Estimates for ideal, clean interfaces

C2/m TaSb2(10-1) on Fm-3m Ag(100) by ML-predicted r2SCAN+rVV10 -> work of separation 1.35 J/m²
SrNbO3(010) (Pnma)/CuAlO2(10-10) (P6_3/mmc) interface by ML-predicted r2SCAN+rVV10 (remark: this method failed a lab check: work of separation) -> work of separation 1.15 J/m²
NaInSe2(10-14) (R-3m)/CaS(100) (Fm-3m) interface by ML-predicted r2SCAN+rVV10 -> work of separation 0.91 J/m²
Pbcn W2C(010) on Pm-3m HoRh(110) by ML-predicted r2SCAN+rVV10 -> work of separation 3.84 J/m²
W(110) (Im-3m)/RbCaF3(110) (Pm-3m) interface by ML-predicted r2SCAN+rVV10 (remark: this method failed a lab check: work of separation) -> work of separation 0.86 J/m²
Pd3S(001) (Cmcm)/Ti2GaC(0001) (P6_3/mmc) interface by ML-predicted r2SCAN+rVV10 -> work of separation 4.45 J/m²
Cu(001)/V-terminated V3Si(111) interface by ML-predicted r2SCAN+rVV10 (remark: this method has passed no lab check, and failed one on pairs that react) -> work of separation 3.55 J/m²
Nb3Sn(110) (Pm-3n)/BaAg5(11-21) (P6/mmm) interface by ML-predicted r2SCAN+rVV10 -> work of separation 2.37 J/m²